Compound  Symmetry  System  Method  Remark  Result
SrO(100) on MoB$_2$(10$\bar{1}$4)  -  -  ML-r2SCAN+rVV10  this method failed a lab check  work of separation 1.2 J/m²
Cu$_3$Au(111) on top of YF$_3$(111)  -  -  ML-r2SCAN+rVV10 with HSE06 band edges  -  electron barrier 4.4 eV
ordered Cd$_{0.5}$Hg$_{0.5}$Sb  Pca2$_1$  temperature: 300  ML-DFT (r2SCAN)  -  mean lattice thermal conductivity with one isotope of each element at 300 K by the Boltzmann equation in r2SCAN 0.5 W/(m K)
TlMg$_8$Rb$_7$H$_{16}$F$_8$  P2$_1$  -  ML-r2SCAN+rVV10  -  shear modulus 23 GPa
Co$_2$Si on Si(111), with interfacial Pd  -  -  ML-r2SCAN with HSE06 band edges  this method failed a lab check  electron barrier 0.6 eV
DyTeF  P4/nmm  -  ML-DFT (r2SCAN)  4f levels left out  predicted band gap 1.0 eV
amorphous Si57La37Ti6 oxynitride with 33% N  -  -  an ML model of a learned potential  -  density 4.4 g/cm³
LaBiSbPd$_9$Pt$_2$  P4/mmm  -  ML-DFT (r2SCAN)  -  plasma frequency 3.3 eV